Surrogate-model predictions

According to ML-estimated HSE, Hf_{i} migration in orthorhombic YF3 (+4 charge state) has a migration barrier of 2.24 eV.
At the ML-r²SCAN level, Hf_{i} migration in α-quartz SiO2 (+1 charge state) shows a migration barrier of 0.88 eV.
According to surrogate HSE, a vacancy of O next to interstitial Ni in Si2N2O (space group Cmc21) (remark: shallow levels aren't counted) has a transition level ε(+2/+1) measured from the VBM of 0.42 eV.
At the ML-estimated HSE level, a Mg–Mn defect pair (Mg_{Al}–Mn_{i}) in zinc-blende AlAs shows a binding energy of the complex (positive means attraction) for Fermi level at the conduction band minimum of 0.2 eV.
At the ML-predicted HSE level, a Be–Be defect pair (Be_{In}–Be_{In}) in cubic In2O3 shows a binding energy of the complex (positive means attraction) for neutral defects of 0.96 eV.
At the ML-estimated HSE level, an As–Cu defect pair (As_{O}–Cu_{i}) in monoclinic HfO2 (space group P21/c) (remark: shallow levels aren't counted) shows a transition level ε(+5/+4) measured from the VBM of 1.49 eV.
According to ML-HSE, a Be–Be defect pair (Be_{i}–Be_{i}) in wurtzite GaN has a binding energy of the complex (positive means attraction) for neutral defects of -0.05 eV.
At the surrogate HSE level, a Cd–Zr defect pair (Cd_{Ge}–Zr_{Ge}) in rutile GeO2 (space group P42/mnm) shows a binding energy of the complex (positive means attraction) for neutral defects of 0.26 eV.
According to estimated HSE, a Ga–Ti defect pair (Ga_{P}–Ti_{In}) in zinc-blende InP (space group F-43m) (remark: shallow levels aren't counted) has a transition level ε(+2/+1) measured down from the CBM of 1.2 eV.
At the surrogate HSE level, a Cl–Fe defect pair (Cl_{As}–Fe_{B}) in zinc-blende BAs shows a binding energy of the complex (positive means attraction) for (Cl_{As}–Fe_{B})^{+1} formed from Cl_{As}^{+2} + Fe_{B}^{-1} of 1.97 eV.
According to ML-estimated HSE, the Mn interstitial complexed with the vanadium interstitial in rhombohedral LaAlO3 has a binding energy of the complex (positive means attraction) for (Mn_{i}–vanadium_{i})^{+4} formed from Mn_{i}^{+2} + vanadium_{i}^{+2} of -0.09 eV.
At the ML-estimated HSE level, a Mo–Sn defect pair (Mo_{Ga}–Sn_{Ga}) in monoclinic Ga2O3 shows a binding energy of the complex (positive means attraction) for neutral defects of -0.03 eV.